Formula, Theory, Remark, n-type SBH [eV]
Mo3Ge on Ga2AsSb(110), ML-r2SCAN with HSE06 band edges, this method failed a lab check, 0.1
Ni₂In–c-BN(001) interface, ML-r2SCAN with HSE06 band edges, this method failed a lab check, 3.4
Mo₃S₄–3C-SiC(100) interface, ML-r2SCAN with HSE06 band edges, this method failed a lab check, 0.2
TiNi3 on AlAs(110), ML-r2SCAN with HSE06 band edges, this method failed a lab check, 0.8
TiB on InGaAs2(001), ML-r2SCAN with HSE06 band edges, this method failed a lab check, -0.1
strontium monogermanide–aluminum nitride (0001̄) interface, ML-r2SCAN with HSE06 band edges, this method failed a lab check, 3.3
LaZn₅–InGaP₂(001) interface, ML-r2SCAN with HSE06 band edges, this method failed a lab check, 0.5
copper diselenide–cadmium selenide (101̄0) interface, ML-r2SCAN with HSE06 band edges, this method failed a lab check, 0.4
Pt5Ga3 on InAs(110), ML-r2SCAN with HSE06 band edges, this method failed a lab check, -0.4
pentatungsten trisilicide–InGaP₂(001) interface, ML-r2SCAN with HSE06 band edges, this method failed a lab check, 0.8
YCu5 on Si(001), ML-r2SCAN with HSE06 band edges, this method failed a lab check, 0.2
"TiFe–silicon(100) interface, with O segregation", ML-r2SCAN with HSE06 band edges, this method failed a lab check, 0.4
Ta2AlC on AlSb(110), ML-r2SCAN with HSE06 band edges, this method failed a lab check, 0.7
molybdenum disilicide–Cd₂SeTe(001) interface, ML-r2SCAN with HSE06 band edges, this method failed a lab check, 0.1
RhGa–4H-SiC(0001̄) interface, ML-r2SCAN with HSE06 band edges, this method failed a lab check, 1.4
Au₃Cu–zinc telluride (001) interface, ML-r2SCAN with HSE06 band edges, this method failed a lab check, 1.2
"YB12 on Si(001), with segregated Te", ML-r2SCAN with HSE06 band edges, this method failed a lab check, 0.3
HfC on ZnO(0001), ML-r2SCAN with HSE06 band edges, this method failed a lab check, -0.4
W5Si3 on Ge(001), ML-r2SCAN with HSE06 band edges, this method failed a lab check, 0.6
ditantalum silicide–zinc oxide (0001) interface, ML-r2SCAN with HSE06 band edges, this method failed a lab check, -0.8
trinickel silicide–AlGaN₂(0001) interface, ML-r2SCAN with HSE06 band edges, this method failed a lab check, 2.2
nitinol–gallium nitride (0001) interface, ML-r2SCAN with HSE06 band edges, this method failed a lab check, 0.5
ScGa₂–zinc telluride (110) interface, ML-r2SCAN with HSE06 band edges, this method failed a lab check, 1.0
TaMoN–gallium nitride (0001) interface, ML-r2SCAN with HSE06 band edges, this method failed a lab check, 0.6
ZrBi–4H-SiC(0001̄) interface, ML-r2SCAN with HSE06 band edges, this method failed a lab check, 1.5
palladium antimonide–Cd₂SeTe(001) interface, ML-r2SCAN with HSE06 band edges, this method failed a lab check, 0.2
purple plague–aluminum nitride (0001) interface, ML-r2SCAN with HSE06 band edges, this method failed a lab check, 2.5
LaZn₅–gallium antimonide (100) interface, ML-r2SCAN with HSE06 band edges, this method failed a lab check, 0.2
Hf5Sn3 on O-terminated diamond(111), ML-r2SCAN with HSE06 band edges, this method failed a lab check, 3.2
Cu₃Se₂–O-terminated diamond(111) interface, ML-r2SCAN with HSE06 band edges, this method failed a lab check, 3.6
Ag₃Sb–β-Ga₂O₃(001) interface, ML-r2SCAN with HSE06 band edges, this method failed a lab check, 1.2
"Rh₂Sn–silicon(100) interface, with As segregation", ML-r2SCAN with HSE06 band edges, this method failed a lab check, 0.5